Surrogate-model predictions for real and hypothetical materials (not calculations)

At the ML model of a learned potential level, Se$_{76}$S$_{13}$Sb$_9$As$_2$ glass shows a mass per unit volume of 4.12 g cm⁻³. At the ML-r2SCAN+rVV10 level, amorphous B38K23Si23Al16 oxide (remark: a learned potential made the glass) shows a formation energy per atom (E$_{form}$) of -2.75 eV/atom.